Values estimated by a neural network for possibly hypothetical materials (not calculations)

Sn8H4KLuO2 (space group P21/c) by ML-HSE06 → estimated E_g 0.88 eV
AlPoBr (space group P21/c) by ML-HSE06 → estimated E_g 3.04 eV
Sn6ZrTe8 (space group I-4) by ML-DD-r2SCANH with spin-orbit coupling → estimated E_g 0.84 eV
Al2SO7Ge2 (space group R32) by ML-HSE06 → estimated E_g 5.19 eV